# Neural-network predictions for real and hypothetical materials (not first-principles results)

Calculations on amorphous 45.2PbO-19Bi₂O₃-35.7TeO₂ (mol%) with ML-r²SCAN (remark: a learned potential made the glass) yield an ε(0) of 21.4.
Calculations on amorphous 35.1Sc₂O₃-64.9ZrO₂ (mol%) with ML-r²SCAN (remark: a learned potential made the glass) yield an ε(0) of 22.6.
Calculations on amorphous 70.6TeO₂-16.5Nb₂O₅-11.8GeO₂-1.2Al₂O₃ (mol%) with ML-r²SCAN (remark: a learned potential made the glass) yield an ε(0) of 22.1.
With ML-r²SCAN, we obtain for amorphous 47.2SiO₂-40.4TiO₂-12.4In₂O₃ (mol%) (remark: a learned potential made the glass) an ε(0) of 11.2.
Calculations on amorphous Al46Bi37Si17 oxide with ML-r²SCAN (remark: a learned potential made the glass) yield an ε(0) of 13.1.
Calculations on amorphous Zn66In11Ag12W11 oxide with ML-r²SCAN (remark: a learned potential made the glass) yield an ε(0) of 15.6.
With ML-r²SCAN, we obtain for a-Si₁₄Se₇₃Te₁₃ (remark: a learned potential made the glass) an ε(0) of 9.7.
With ML-r²SCAN, we obtain for amorphous 99HfO₂-1Ga₂O₃ (mol%) (remark: a learned potential made the glass) an ε(0) of 19.1.
Calculations on a-Zr₀.₇₃Sc₀.₁₄Ta₀.₁₃O₀.₈₉₆N₀.₇₃₃ with ML-r²SCAN (remark: a learned potential made the glass) yield an ε(0) of 28.4.
Calculations on a-Si₁₂S₈₈ with ML-r²SCAN (remark: a learned potential made the glass) yield an ε(0) of 4.54.
With ML-r²SCAN, we obtain for amorphous Ge54P46 (remark: a learned potential made the glass) an ε(0) of 19.4.
With ML-r²SCAN, we obtain for amorphous B59Si26Zr15 oxide (remark: a learned potential made the glass) an ε(0) of 5.24.
With ML-r²SCAN, we obtain for amorphous 31.8MgO-27.3SnO₂-13.6Bi₂O₃-27.3HfO₂ (mol%) (remark: a learned potential made the glass) an ε(0) of 18.3.
Calculations on amorphous 67.5SiO₂-18.5Ta₂O₅-9.3Y₂O₃-4.6Nb₂O₅ (mol%) with ML-r²SCAN (remark: a learned potential made the glass) yield an ε(0) of 9.2.
With ML-r²SCAN, we obtain for amorphous 37.9Ta₂O₅-34.5La₂O₃-27.6TiO₂ (mol%) (remark: a learned potential made the glass) an ε(0) of 21.7.
With ML-r²SCAN, we obtain for amorphous Si72N28 oxide (remark: a learned potential made the glass) an ε(0) of 4.52.
Calculations on amorphous 57.1MgO-19Al₂O₃-23.8TiO₂ (mol%) with ML-r²SCAN (remark: a learned potential made the glass) yield an ε(0) of 12.2.
Calculations on amorphous 60.1MgO-19.6Al₂O₃-17.2CaO-3.1B₂O₃ (mol%) with ML-r²SCAN (remark: a learned potential made the glass) yield an ε(0) of 9.6.
With ML-r²SCAN, we obtain for a-Ga₀.₇₈Zr₀.₁₃B₀.₀₉O₀.₄₅₄N₀.₇₄₁ (remark: a learned potential made the glass) an ε(0) of 14.8.
Calculations on amorphous 72.3ZnO-13Ga₂O₃-14.7SnO₂ (mol%) with ML-r²SCAN (remark: a learned potential made the glass) yield an ε(0) of 13.0.
With ML-r²SCAN, we obtain for amorphous 82.1SiO₂-12.6CaO-5.3P₂O₅ (mol%) (remark: a learned potential made the glass) an ε(0) of 4.84.
With ML-r²SCAN, we obtain for amorphous Sb27Al13Se60 (remark: a learned potential made the glass) an ε(0) of 21.0.
Calculations on a-Ge₄₈Sb₉Sn₂₂Te₂₁ with ML-r²SCAN (remark: a learned potential made the glass) yield an ε(0) of 34.1.
Calculations on amorphous 55.1ZnO·23.9Ga₂O₃·21In₂O₃ with ML-r²SCAN (remark: a learned potential made the glass) yield an ε(0) of 13.5.